{"formula": "Sc6Ga3Fe3Sn2Rh12", "sg": "P1", "xc": "ML-r2SCAN", "width of hyperbolic range [eV]": 0.000}
{"formula": "La2RhPt3Al4", "sg": "P-4m2", "xc": "ML-r2SCAN", "width of hyperbolic range [eV]": 0.000}
{"formula": "HfCo3Au2", "sg": "P4mm", "xc": "ML-r2SCAN", "width of hyperbolic range [eV]": 0.000}
{"formula": "TaV2W", "sg": "P2/m", "xc": "ML-r2SCAN", "width of hyperbolic range [eV]": 0.000}